## PdCu/c-BN(001) interface
ML-r²SCAN results
interface energy E_int: 4.52 J m-2

## LaRh3 on F-terminated diamond(111)
ML-r²SCAN results
interface energy E_int: -4.76 J m-2

## Ta2Ni/Si(110) interface, with P segregated at the interface
ML-r²SCAN results
interface energy E_int: 0.15 J m-2

## Mo on CdZnTe2(001)
ML-r²SCAN results
interface energy E_int: 1.53 J m-2